# Estimates from a network trained on simulations for materials that may not exist (not calculations)

Y4Pd3Zn (space group Pmm2) by ML-r²SCAN => smallest principal plasma frequency 2.40 eV
Gd6Pu2HgPd3Rh8 (space group P63/mmc) by ML-r²SCAN => interconnect figure of merit ρλ 29.2 ×10⁻¹⁶ Ω m²